Machine-learning estimates for real and hypothetical materials (not simulated directly).

According to ML-r2SCAN+rVV10 shifted to the HSE06 gap, Hf2ZrS6 (space group P1) has a direct absorption edge (α = 10 μm⁻¹) of 2.69 eV.
According to ML-r2SCAN shifted to the HSE06 gap, K8Na4Pu9Tl3O36 (space group C2/c) has a direct absorption edge (α = 10 μm⁻¹) of 2.57 eV.
At the ML-r2SCAN+U shifted to the HSE06 gap level, NaCa3CoO6 (space group C2) shows a direct absorption edge (α = 10 μm⁻¹) of 2.23 eV.
At the ML-r2SCAN+rVV10 shifted to the HSE06 gap level, C16H16BrNO2S (space group Pca2_1) shows a direct absorption edge (α = 10 μm⁻¹) of 4.45 eV.
At the ML-r2SCAN+rVV10 shifted to the HSE06 gap level, NaH2Rh3Br12 (space group C2/m) shows a direct absorption edge (α = 10 μm⁻¹) of 2.18 eV.
At the ML-r2SCAN shifted to the HSE06 gap level, RbSnF5 (space group C2/c) shows a direct absorption edge (α = 10 μm⁻¹) of 8.22 eV.
At the ML-r2SCAN+U shifted to the HSE06 gap level, CdSrSiO4(OH) (space group P212121) shows a direct absorption edge (α = 10 μm⁻¹) of 5.64 eV.
At the ML-r2SCAN+rVV10 shifted to the HSE06 gap level, CsDySiS4 (space group P2_12_12_1) shows a direct absorption edge (α = 10 μm⁻¹) of 4.54 eV.